Estimates for ideal, clean interfaces

| formula | theory | remark | result |
|---|---|---|---|
| Cu₂WS₄(001) (I4̄2m) on Rb₃AuO(100) (Pm3̄m) | ML-predicted r2SCAN+rVV10 | - | work per unit area to separate the interface into two free surfaces 0.44 J/m^2 |
| TiAl(001) (P4/mmm) on BAs(110) (F4̄3m) | ML-predicted r2SCAN+rVV10 | this method failed a lab check: work of separation | work per unit area to separate the interface into two free surfaces 3.84 J/m^2 |
| MgAg(111) (Pm3̄m) on ThN(111) (Fm3̄m) | ML-predicted r2SCAN+rVV10 | - | work per unit area to separate the interface into two free surfaces 2.16 J/m^2 |
| P6/mmm AlB2(10-12) on R3c BaB2O4(11-20) | ML-predicted r2SCAN+rVV10 | this method failed a lab check: work of separation | work per unit area to separate the interface into two free surfaces 1 J/m^2 |
| Ru₅Si₃(010) (Pbam) on LaCd(100) (Pm3̄m) | ML-predicted r2SCAN+rVV10 | - | work per unit area to separate the interface into two free surfaces 3.91 J/m^2 |
| LaPt₂(111) (Fd3̄m) on ZrRh₃(111) (Pm3̄m) | ML-predicted r2SCAN+rVV10 | - | work per unit area to separate the interface into two free surfaces 3.87 J/m^2 |
| Pd₁₆S₇(110) (I4̄3m) on PrMg₂(110) (Fd3̄m) | ML-predicted r2SCAN+rVV10 | - | work per unit area to separate the interface into two free surfaces 3.36 J/m^2 |
| RhTe(101̄0) (P6₃/mmc) on TaSe₃(001) (P2₁/m) | ML-predicted r2SCAN+rVV10 | - | work per unit area to separate the interface into two free surfaces 0.37 J/m^2 |
| Cr(110) (Im3̄m) on BaPd(010) (Cmcm) | ML-predicted r2SCAN+rVV10 | - | work per unit area to separate the interface into two free surfaces 1.82 J/m^2 |
| Cmce CoGe2(110) on Fd-3m Ge(110) | ML-predicted r2SCAN+rVV10 | this method failed a lab check: work of separation | work per unit area to separate the interface into two free surfaces 2.14 J/m^2 |
| NiAs(101̄1) (P6₃/mmc) on LaMg(110) (Pm3̄m) | ML-predicted r2SCAN+rVV10 | - | work per unit area to separate the interface into two free surfaces 2.68 J/m^2 |
| Rh(111) (Fm3̄m) on ScAl₃(110) (Pm3̄m) | ML-predicted r2SCAN+rVV10 | - | work per unit area to separate the interface into two free surfaces 4.3 J/m^2 |
| C2/m NbAs2(001) on P-3m1 MgBr2(0001) | ML-predicted r2SCAN+rVV10 | this method failed a lab check: work of separation | work per unit area to separate the interface into two free surfaces 0.33 J/m^2 |
| Tl(0001)–W-ended WC(0001) interface | ML-predicted r2SCAN+rVV10 | this method has passed no lab check, and failed one on pairs that react | reversible work per unit area to separate the interface into two free surfaces 2.17 J/m^2 |
| V₃B₂(110) (P4/mbm) on ZrAl₃(101) (I4/mmm) | ML-predicted r2SCAN+rVV10 | - | work per unit area to separate the interface into two free surfaces 3.85 J/m^2 |
| YbHg(110) (Pm3̄m) on BaI₂(100) (Pnma) | ML-predicted r2SCAN+rVV10 | this method failed a lab check: work of separation | work per unit area to separate the interface into two free surfaces 0.68 J/m^2 |